{"compound": "GaAs(110) contacted by Mo₃Ge", "method": "ML-r2SCAN with HSE06 band edges", "remark": "this method failed a lab check", "electron injection barrier [eV]": 0.57}
{"compound": "AlSb(001) contacted by Ni₄B₃", "method": "ML-r2SCAN with HSE06 band edges", "remark": "this method failed a lab check", "electron injection barrier [eV]": 0.93}
{"compound": "3C-SiC(100) contacted by Ta₂AlC", "method": "ML-r2SCAN with HSE06 band edges", "remark": "this method failed a lab check", "electron injection barrier [eV]": 0.27}
{"compound": "InAlP₂(110) contacted by TaAl₃", "method": "ML-r2SCAN with HSE06 band edges", "remark": "this method failed a lab check", "electron injection barrier [eV]": 0.86}
{"compound": "H-terminated diamond(110) contacted by PtSb", "method": "ML-r2SCAN with HSE06 band edges", "remark": "this method failed a lab check", "electron injection barrier [eV]": 4.91}
{"compound": "H-terminated diamond(111) contacted by PtPb₄", "method": "ML-r2SCAN with HSE06 band edges", "remark": "this method failed a lab check", "electron injection barrier [eV]": 4.79}
{"compound": "H-terminated diamond(100) contacted by TaPt₂", "method": "ML-r2SCAN with HSE06 band edges", "remark": "this method failed a lab check", "electron injection barrier [eV]": 4.89}
{"compound": "AlN(101̄0) contacted by Ti₂Ga₃", "method": "ML-r2SCAN with HSE06 band edges", "remark": "this method failed a lab check", "electron injection barrier [eV]": 2.46}
{"compound": "InP(100) contacted by VPd₃", "method": "ML-r2SCAN with HSE06 band edges", "remark": "this method failed a lab check", "electron injection barrier [eV]": 0.41}
{"compound": "GaAs(110) contacted by ScSe", "method": "ML-r2SCAN with HSE06 band edges", "remark": "this method failed a lab check", "electron injection barrier [eV]": 0.72}
{"compound": "diamond(100) contacted by MgLa", "method": "ML-r2SCAN with HSE06 band edges", "remark": "this method failed a lab check", "electron injection barrier [eV]": 4.44}
{"compound": "ZnSe(001) contacted by Ca₅Si₃", "method": "ML-r2SCAN with HSE06 band edges", "remark": "this method failed a lab check", "electron injection barrier [eV]": 0.49}
{"compound": "Ge(111) contacted by Nb₃Rh", "method": "ML-r2SCAN with HSE06 band edges", "remark": "this method failed a lab check", "electron injection barrier [eV]": 0.53}
{"compound": "CdZnTe₂(110) contacted by YB₂", "method": "ML-r2SCAN with HSE06 band edges", "remark": "this method failed a lab check", "electron injection barrier [eV]": 0.49}
{"compound": "AlGaN₂(0001) contacted by Mo₃Si", "method": "ML-r2SCAN with HSE06 band edges", "remark": "this method failed a lab check", "electron injection barrier [eV]": 1.60}
{"compound": "ZnO(101̄0) contacted by ScCu", "method": "ML-r2SCAN with HSE06 band edges", "remark": "this method failed a lab check", "electron injection barrier [eV]": -0.27}
{"compound": "Gd3Si5 on O-terminated diamond(001)", "method": "ML-r2SCAN with HSE06 band edges", "remark": "this method failed a lab check; 4f levels left out", "electron injection barrier [eV]": 2.94}
{"compound": "AlP(110) contacted by TaV₂", "method": "ML-r2SCAN with HSE06 band edges", "remark": "this method failed a lab check", "electron injection barrier [eV]": 0.59}
{"compound": "Mo2N on diamond(001)", "method": "ML-r2SCAN with HSE06 band edges", "remark": "this method failed a lab check", "electron injection barrier [eV]": 4.32}
{"compound": "BeTe(001) contacted by PdSb₂", "method": "ML-r2SCAN with HSE06 band edges", "remark": "this method failed a lab check", "electron injection barrier [eV]": 1.99}
{"compound": "ZnO(0001̄) contacted by Sc₃Si₅", "method": "ML-r2SCAN with HSE06 band edges", "remark": "this method failed a lab check", "electron injection barrier [eV]": -0.17}
{"compound": "ZnO(0001̄) contacted by ScRu", "method": "ML-r2SCAN with HSE06 band edges", "remark": "this method failed a lab check", "electron injection barrier [eV]": -0.09}
{"compound": "diamond(100) contacted by HfRh₃", "method": "ML-r2SCAN with HSE06 band edges", "remark": "this method failed a lab check", "electron injection barrier [eV]": 4.32}
{"compound": "Si(111) contacted by AuZn, with Zn segregated at the interface", "method": "ML-r2SCAN with HSE06 band edges", "remark": "this method failed a lab check", "electron injection barrier [eV]": 0.75}
{"compound": "Si(111) contacted by TiB₂", "method": "ML-r2SCAN with HSE06 band edges", "remark": "this method failed a lab check", "electron injection barrier [eV]": 0.45}
{"compound": "ZrAs on 4H-SiC(0001)", "method": "ML-r2SCAN with HSE06 band edges", "remark": "this method failed a lab check", "electron injection barrier [eV]": 1.29}
{"compound": "BeTe(001) contacted by Fe₃Si", "method": "ML-r2SCAN with HSE06 band edges", "remark": "this method failed a lab check", "electron injection barrier [eV]": 2.05}
{"compound": "AlGaAs₂(001) contacted by Au₃In", "method": "ML-r2SCAN with HSE06 band edges", "remark": "this method failed a lab check", "electron injection barrier [eV]": 1.14}
{"compound": "GaP(100) contacted by TaCo₂Ga", "method": "ML-r2SCAN with HSE06 band edges", "remark": "this method failed a lab check", "electron injection barrier [eV]": 1.08}
{"compound": "c-BN(001) contacted by Au₅Sn", "method": "ML-r2SCAN with HSE06 band edges", "remark": "this method failed a lab check", "electron injection barrier [eV]": 3.31}
{"compound": "AlGaN₂(0001̄) contacted by WP₂", "method": "ML-r2SCAN with HSE06 band edges", "remark": "this method failed a lab check", "electron injection barrier [eV]": 1.33}
{"compound": "VIr on β-Ga2O3(100)", "method": "ML-r2SCAN with HSE06 band edges", "remark": "this method failed a lab check", "electron injection barrier [eV]": 0.41}